Estimated by a model fitted to DFT

Within estimated HSE06, one W atom in place of a host Hf atom paired with the W-on-Hf substitution at nearest-neighbour distance in monoclinic HfO2 in P21/c (remark: shallow levels aren't counted) is found to have a +4/+3 thermodynamic level (from VBM) of 2.34 eV.

Within surrogate HSE06, a complex of the Al_N substitutional defect and one Ga atom in place of a host Al atom at nearest-neighbour separation in wurtzite AlN in P63mc (remark: shallow levels aren't counted) is found to have a +1/0 thermodynamic level (from VBM) of 3.15 eV.